ML-r²SCAN+rVV10 with HSE06 band edges predicts that PbSe (100) with a Ge (100) overlayer has a valence offset (film less substrate) of 0.5 eV.

ML-r²SCAN+U gives Ni1 O9 Ru2 Zn3 in P-3m1, trigonal a hole mass of 3.0 m_e.

an ML model of a learned potential gives non-crystalline As11Te89 a density of 5.8 g/cm³.

ML-r²SCAN+rVV10 predicts that W (110)/orthorhombic perovskite-type NaTaO3 (010) (remark: this method failed a lab check) has a work of separation of 0.9 J/m².